A fitted model's guesses (not first-principles results)

Formula; Space group; Functional; Result
Ca₂Cu₂CoO₂S₂; I4/mmm; ML-r²SCAN; energy distance to the next-lowest conduction band with the same spin orientation 0.23 eV
ZrCuGeSb; P4/nmm; ML-r2SCAN+rVV10; second-order elastic constant C66 84.3 GPa